Estimates from a network trained on simulations for possibly hypothetical materials (not calculations).

According to ML-r2SCAN+U+rVV10, Rb2NiI4H2 in I4/mmm has a hole eff. mass of 0.85 m0. At the ML-r2SCAN+rVV10 level, K2In3B12H12Pb in P1 shows a hole eff. mass of 1.41 m0. At the ML-r2SCAN+U level, Ca2In3SbW2O14 in P21/c shows a hole eff. mass of 5.4 m0. At the ML-r2SCAN+U level, Mg9Mn7TeO26 in P63/mmc shows a hole eff. mass of 9.7 m0. According to ML-r2SCAN+rVV10, C12H11N5O6S in P-1 has a hole eff. mass of 9.5 m0. According to ML-DFT (r2SCAN), Y6PoO12 in R-3 has a hole eff. mass of 4.6 m0. According to ML-r2SCAN+rVV10, C13H13F2NO5 in P-1 has a hole eff. mass of 12.6 m0. According to ML-r2SCAN+rVV10, La2AgAlS5 in Cmc21 has a hole eff. mass of 1.23 m0.